| Crystal | Symmetry | Case | Theory | Remark | Result |
|---|---|---|---|---|---|
| amorphous Te0.79Ba0.13In0.08 | - | - | ML-r2SCAN+rVV10 | a learned potential made the glass | ρ 5.66 g/cc |
| lanthanum manganese germanide La5Mn2Ge | I4/mcm, no. 140 | - | ML-r²SCAN | - | ΔEf -0.20 eV/atom |
| Ti8MoAl2 intermetallic | C2/m, no. 12 | - | ML-r²SCAN | - | shear modulus μ 53 GPa |
| AgLi2P2O7 | C2/c, no. 15 | at 300 kelvin | ML-r²SCAN | - | monoisotopic lattice thermal conductivity 2.85 W m-1 K-1 |
| cesium zirconium nitride CsZr2N3 | I4/mmm, no. 139 | V_N center | ML-HSE | further charges may be stable | transition level ε(+1/0) measured from the VBM 2.15 eV |
| Sb2Ir3O10 | C2/c, no. 15 | - | ML-HSE | - | estimated bandgap energy 0.00 eV |
| NaAcF4 | P4/mmm | - | ML-r²SCAN | - | mh 3.3 m_e |
| PbZnHf2O2F10 | Cmc21, no. 36 | - | ML-r2SCAN+rVV10 | - | mh 5.4 m_e |
| YZn(100) (Pm-3m)/Mo3Al2C(100) (P4132) interface | - | - | ML-r2SCAN+rVV10 | this method failed a lab check | work per unit area to separate the interface into two free surfaces 3.70 J m-2 |
| C9H9Br2CuN2 | C2/m, no. 12 | V_N^{0} center, N-rich | ML-r²SCAN | - | formation enthalpy 1.95 eV |
| P-3m1 BaMg2Sb2(0001) on P-421m BaTe3(100) | - | - | ML-r2SCAN+rVV10 with HSE06 band edges | - | VBO (BaMg2Sb2 − BaTe3) 0.78 eV |
| cadmium beryllium telluride Cd2BeTe3 | Cmc21, no. 36 | (100) facet, from the bulk band edges | ML-HSE | - | IP 5.67 eV |
| nickel iridium oxide Ni6IrO8 | Cmcm, no. 63 | (001) facet | ML-r²SCAN | - | surface energy σ 1.22 J m-2 |
| RbAg3S2 | C2/m | Dy on Ag's site | ML-HSE | further charges may be stable; 4f levels left out | transition level ε(+1/0) measured from the VBM 1.14 eV |
| Zr6V2C3N9 | Cmcm | (010) surface | ML-r²SCAN | - | surface energy σ 1.25 J m-2 |
| KLaO2(10-14) (R-3m)/CaSnF6(01-12) (R-3) interface | - | - | ML-r2SCAN+rVV10 | this method failed a lab check | work per unit area to separate the interface into two free surfaces 0.55 J m-2 |
| YSc3Se6 | P21/m | Eu on Sc's site | ML-r2SCAN with HSE06 band edges | further charges may be stable | transition level ε(0/-1) measured from the VBM 0.60 eV |
| Ag(001) on AlN(11−20) (wurtzite structure) | - | - | ML-r2SCAN+rVV10 with HSE06 band edges | - | n-type Schottky barrier 2.97 eV |
| 1L ZrSe3 on a Td-MoTe2 electrode | - | - | ML-r2SCAN+rVV10 | - | unrelaxed separation energy per unit area 0.31 J m-2 |
| amorphous Se0.74P0.16Te0.1 | - | - | ML-r2SCAN+rVV10 | a learned potential made the glass | ρ 4.17 g/cc |
| ordered Sr0.25Ca0.75Mo2O6 | Pm, no. 6 | - | ML-r2SCAN, quasi-harmonic to first order | - | αV/3 at 300 K (r2SCAN) 6.2 ppm/°C |
| La3GaMn3 intermetallic | Fd-3m, no. 227 | (100) facet | ML-r²SCAN | - | surface energy σ 0.95 J m-2 |
| Be in W at 550 K | - | - | ML-r²SCAN | - | GB segregation free energy -1.86 eV |
| Y2TeSbS4 | I-42m | (102) surface | ML-r2SCAN+rVV10 | - | surface energy σ 0.49 J m-2 |